{"compound": "P-42_1c Pd4S(001) on an I4/mcm Ta5Si3(110) substrate", "method": "ML-r²SCAN+rVV10", "remark": "this method failed a lab check", "ideal work of separation [J/m²]": 5.24}
{"compound": "Al3GeLiSb2", "space_group": "Imm2", "method": "ML-DFT (r2SCAN)", "remark": "without LO-TO splitting", "ω_max(Γ) [1/cm]": 387}